Surrogate-model predictions

## CsCl-type LiTl(110) on a L12 NbIr3(110) substrate
estimated r2SCAN+rVV10 results
work per unit area to separate the interface into two free surfaces: 3.26 J m-2

## Heusler Co2FeGa(100) on a fcc Al(100) substrate
estimated r2SCAN+rVV10 results
work per unit area to separate the interface into two free surfaces: 4.83 J m-2